Machine-learning estimates, not calculations

Calculations on Fe on Al's site next to La on Al's site in α-Al2O3 with estimated HSE06 (remark: shallow levels aren't counted) yield a 0/-1 level, VBM-referenced of 4.3 eV.
Calculations on interstitial Be next to interstitial Co in wurtzite GaN with ML-estimated HSE06 (remark: shallow levels aren't counted) yield a ε(+4/+3) − E_V of 0.65 eV.